Machine-learning estimates, not calculations

According to ML-r²SCAN+rVV10, R-3m LaCuO2(11-20) on P4mm BaTiO3(210) has a work of separation of 1.1 J/m².
At the ML-r²SCAN+rVV10 level, the ZrB12(111)/Pt2Te3(0001) interface shows a work of separation of 1 J/m².
According to ML-r²SCAN+rVV10, the Co2Si(100)/TlAgTe(001) interface (remark: this method failed a lab check: work of separation) has a work of separation of 2 J/m².
At the ML-r²SCAN+rVV10 level, the AlN(10-10)/SrS2(100) interface shows a work of separation of 0.9 J/m².
According to ML-r²SCAN+rVV10, the YB12(100)/BiOF(001) interface (remark: this method failed a lab check: work of separation) has a work of separation of 1 J/m².
According to ML-r²SCAN+rVV10, Fm-3m Pd(110) on P4/nmm PaAs2(001) has a work of separation of 3.2 J/m².
At the ML-r²SCAN+rVV10 level, the Nb(110)/AgGaSe2(103) interface (remark: this method failed a lab check: work of separation) shows a work of separation of 2.7 J/m².
At the ML-r²SCAN+rVV10 level, Pm-3m MgAu(100) on Amm2 La4O4Se3(110) (remark: this method failed a lab check: work of separation) shows a work of separation of 1.9 J/m².
According to ML-r²SCAN+rVV10, the Zr5Si3(10-10)/HfB2(10-11) interface has a work of separation of 4 J/m².
According to ML-r²SCAN+rVV10, the Ta4N5(001)/LiGa(100) interface has a work of separation of 1.8 J/m².
According to ML-r²SCAN+rVV10, Pm-3m HoTl(100) on I4/mmm Na4OI2(001) (remark: this method failed a lab check: work of separation) has a work of separation of 0.5 J/m².
At the ML-r²SCAN+rVV10 level, the Fe(100)/β-W(100) interface shows a work of separation of 5 J/m².